Compound; Symmetry; Method; Bulk modulus K [GPa]
orthorhombic K2Cu3US5 (potassium copper uranium sulfide); Cmcm; ML-DFT-r2SCAN; 41.0